ML-r2SCAN meta-GGA gives Ti3WMn (space group C2/m) a reflectance at a wavelength of 633 nm of 56.2 %.

ML-r2SCAN meta-GGA gives Al1 La2 Pd3 (space group Fmmm) an imaginary part of the dielectric function at 633 nm of 12.1.

ML-r2SCAN and r2SCAN+rVV10 predicts that As1 Cd1 K1 (space group P4/nmm) has an ε$_0$ − ε$_∞$ of 6.8.

ML-r2SCAN meta-GGA gives In2 La1 Te4 (space group R-3m) an average interband dielectric loss factor ε″ over the 800–2500 nm band of 2.4.

ML-r2SCAN meta-GGA predicts that Ag2 Hf1 Rb2 S4 (space group C2/m) has a conduction-band density-of-states effective mass of 0.86 m0.

ML-r2SCAN+rVV10 gives Pb4H8Li2S8 (space group P-1) a rate of change of the band gap with pressure of -65 meV/GPa.

ML-r2SCAN meta-GGA predicts that Mn1 Se2 Ta1 (space group P4/mmm) has a degree of spin polarization of the current of -26 %.

ML-r2SCAN meta-GGA predicts that Mn2SbNaN (space group Cmmm) has a Pugh's ratio B/G of 1.55.

ML-r2SCAN meta-GGA gives Pt5LaAg6 (space group P4/m) a lowest plasmon energy of 14.7 eV.

ML-r2SCAN+rVV10 with HSE06 band edges gives RbSmS$_2$ (10-11)/CsCl-type RbCl (110) (remark: 4f levels left out) a conduction-band offset (RbSmS$_2$ minus RbCl) of -1.69 eV.

ML-r2SCAN meta-GGA gives B1 Pt2 Rh4 W2 (space group I4/mmm) a reflectance at a wavelength of 633 nm of 61.4 %.

ML-r2SCAN meta-GGA predicts that CaGaAg3Au (space group I4mm) has a mean sound velocity v$_m$ of 1.66 km/s.

ML-r2SCAN meta-GGA predicts that Al1 Au2 Ba1 Zn1 (space group I-4m2) has a Poisson's ratio ν of 0.392.

ML-r2SCAN meta-GGA gives Sr1 W1 Zn1 (space group Imma) a λ at the reflectance dip of 543 nm.

ML-r2SCAN meta-GGA predicts that As4 Si3 (space group Fddd) has a net spin moment of 0.000 μ_B/atom.

ML-r2SCAN meta-GGA predicts that K(HF)(H2PO4) (space group P21/c) has an integrated intensity of the strongest infrared absorption band of 3653 km/mol.

ML-r2SCAN+rVV10 predicts that Nb2 S6 Sr1 (space group C2/m) has an E$_{coh}$ with spin-orbit coupling of 5.11 eV atom⁻¹.

ML-r2SCAN meta-GGA gives Ti2Mn (space group Fd-3m) a mean sound velocity v$_m$ of 3.59 km/s.

ML-r2SCAN meta-GGA predicts that O48 Pt7 Sb2 Sr8 W7 (space group P312) has a Poisson's ratio ν of 0.327.

ML-r2SCAN meta-GGA gives Ba2CuAuAs2 (space group R-3m) an interband ε$_2$ at 1 eV of 2.76.

ML-r2SCAN meta-GGA gives Ca2Zn9Si3Sn3Bi9Au2 (space group I-4) a reflectance at a wavelength of 550 nm of 55.2 %.

ML-r2SCAN meta-GGA predicts that Er1 K1 P2 S6 (space group P2$_1$) has a largest energy harvesting figure of merit e$_{31}$,f²/ε of 0.33 GPa.

ML-r2SCAN meta-GGA gives Al3 Sc1 Zr12 (space group P4/mmm) a resistivity scaling figure of merit ρλ for the best axis of 16.6 ×10⁻¹⁶ Ω m².

ML-r2SCAN meta-GGA predicts that Ba2 Cu1 S3 (space group Pnma) has a bulk modulus (K) of 47 GPa.